Learned estimates of DFT results for possibly hypothetical materials (not calculations):

We ran ML-r²SCAN+rVV10 on Ga3CsTe8Cl12 in P1, No. 1 and found that its effective mass of a hole (m*h) is 4.1 m_e.
When Au24Ag12Ga10In3Sc3 in I-4m2, No. 119 is calculated with ML-r²SCAN, the modulus of rigidity is 23.8 GPa.
We ran ML-r²SCAN with hybrid band edges on a-Y0.9Zr0.1O1.55 deposited on 4H-SiC (remark: a learned potential made the glass; this method failed a lab check) and found that its ΔEc (Y0.9Zr0.1O1.55 relative to 4H-SiC) is -0.04 eV.
We ran ML-r²SCAN+rVV10 with HSE06 band edges on the Ibam SiSe2 (100)/Pnna SnWO4 (010) interface and found that its valence band offset of SiSe2 with respect to SnWO4 is -0.91 eV.
When an Al-on-Zn substitution in Zn2CaSb2 in P-3m1, No. 164 is calculated with ML-HSE06 (remark: further charges may be stable), the (+1/0) CTL above the VBM is 0.47 eV.
When Sr5P2 in C2/c is calculated with ML-r²SCAN+rVV10, the formation energy from the elements is -0.85 eV/atom.
We ran ML-r²SCAN on Zr5Th4C6Se2N2 in Imm2, No. 44 and found that its estimated band-gap energy is 0.00 eV.
When glassy As27Sb16Se57 is calculated with ML-r²SCAN+D3 (remark: a learned potential made the glass), the formation energy E_f is -0.07 eV/atom.
When ScRh on 4H-SiC(000-1) is calculated with ML-r²SCAN, the γ_int is 1.70 J/m^2.
When Ca6Si2PF in Fm-3m, No. 225 is calculated with ML-HSE06, the optical permittivity ε_opt is 12.6.
We ran ML-r²SCAN on MnHg4S5 in C2/m, No. 12 (remark: without LO-TO splitting) and found that its highest phonon wavenumber at q = 0 (without LO–TO splitting) is 293 cm^-1.
When Fr2NiFeC6N6 in Fm-3m, No. 225 is calculated with ML-r²SCAN (remark: without LO-TO splitting), the highest phonon wavenumber at q = 0 (without LO–TO splitting) is 2204 cm^-1.